# Surrogate-model predictions (not first-principles results)

With ML-r2SCAN+rVV10 and r2SCAN, we obtain for Ag2KRb3As2 (Pm) a Fröhlich polaron coupling constant for holes of 3.
Calculations on Sc(NO3)3·5H2O (P-1) with ML-r2SCAN+rVV10 shifted to the HSE06 gap yield a birefringence at 589 nm of 0.15.